Machine-learning estimates, not calculations

1. P42/mnm CoGa3(111) on Fd-3m MgCu2(111): surrogate r²SCAN+rVV10 work of separation W_sep 2.6 J/m2
2. cubic Ag(110) on top of cubic YPd₃(110): surrogate r²SCAN+rVV10 work of separation W_sep 3.25 J/m2
3. cubic YB₆(111) on top of cubic PbS(100): surrogate r²SCAN+rVV10 (remark: this method failed a lab check: work of separation) work of separation W_sep 0.75 J/m2
4. orthorhombic NaMgF₃(010) on top of cubic BaO(100): surrogate r²SCAN+rVV10 work of separation W_sep 1.8 J/m2
5. orthorhombic GdGaO₃(100) on top of orthorhombic Rh₂S₃(001): surrogate r²SCAN+rVV10 work of separation W_sep 0.96 J/m2
6. Cmcm BaPd(010) on F-43m YPtSb(110): surrogate r²SCAN+rVV10 (remark: this method failed a lab check: work of separation) work of separation W_sep 1.26 J/m2
7. Pm-3m TmTl(110) on P6422 TaSi2(0001): surrogate r²SCAN+rVV10 work of separation W_sep 2.62 J/m2
8. cubic LaTe(100) on top of cubic NbRuSb(110): surrogate r²SCAN+rVV10 (remark: this method failed a lab check: work of separation) work of separation W_sep 1.55 J/m2
9. Pm-3m LuPd(100) on P42/mcm AgTaF6(001): surrogate r²SCAN+rVV10 (remark: this method failed a lab check: work of separation) work of separation W_sep 2.08 J/m2
10. I4/mcm Mo5Ge3(101) on Pm-3m HfIr3(111): surrogate r²SCAN+rVV10 work of separation W_sep 4.7 J/m2
11. trigonal SrZn₂P₂(101̄1) on top of cubic NaF(100): surrogate r²SCAN+rVV10 work of separation W_sep 0.42 J/m2
12. cubic CoO(100) on top of cubic SrS(100): surrogate r²SCAN+rVV10 work of separation W_sep 0.63 J/m2
13. P6/mmm LaZn5(0001) on Pm-3m PdCu3(111): surrogate r²SCAN+rVV10 work of separation W_sep 3.33 J/m2
14. F-43m GaN(110) on Pnma GdScO3(100): surrogate r²SCAN+rVV10 work of separation W_sep 2.01 J/m2
15. Cmcm Sr3Sn2O7(100) on F-43m AlAs(100): surrogate r²SCAN+rVV10 work of separation W_sep 1.53 J/m2
16. Pm-3m RuAl(110) on I-42m Cu2ZnSiTe4(110): surrogate r²SCAN+rVV10 (remark: this method failed a lab check: work of separation) work of separation W_sep 1.35 J/m2
17. tetragonal MnIr(112) on top of trigonal PtSe₂(0001): surrogate r²SCAN+rVV10 work of separation W_sep 1.64 J/m2
18. tetragonal TaNi₂(001) on top of cubic BaS(100): surrogate r²SCAN+rVV10 (remark: this method failed a lab check: work of separation) work of separation W_sep 1.48 J/m2
19. Imm2 Cu2GeTe3(010) on Fm-3m LaTe(100): surrogate r²SCAN+rVV10 work of separation W_sep 0.97 J/m2
20. I4/mcm CuAl2(211) on Fm-3m Au(110): surrogate r²SCAN+rVV10 work of separation W_sep 2.82 J/m2
21. tetragonal LaCuOSe(100) on top of rhombohedral ZnSnF₆(011̄2): surrogate r²SCAN+rVV10 work of separation W_sep 0.63 J/m2
22. orthorhombic Ba₂ZnSb₂(110) on top of tetragonal AgInS₂(101): surrogate r²SCAN+rVV10 work of separation W_sep 0.9 J/m2
23. cubic Co(110) on top of tetragonal Zr₂Ni(211): surrogate r²SCAN+rVV10 work of separation W_sep 4.55 J/m2
24. orthorhombic AuSn₄(001) on top of hexagonal Al₅C₃N(0001): surrogate r²SCAN+rVV10 (remark: this method failed a lab check: work of separation) work of separation W_sep 0.71 J/m2